formula  symmetry  case  method  electron affinity [eV]
Sr2(O2)F2  C2/m  (1 1 0) surface plane, from the bulk band edges  ML-DFT-r2SCAN  0.87
sodium metathioborate  I-42d  (1 0 2) surface plane, from the bulk band edges  ML-DFT-r2SCAN  2.22
KSrBiTeO6  Pc  (1 0 -1) surface plane, from the bulk band edges  ML-DFT-HSE06  2.29
Eu(SeO3)F  P-1  (0 0 1) surface plane, from the bulk band edges  ML-DFT-HSE06  5.72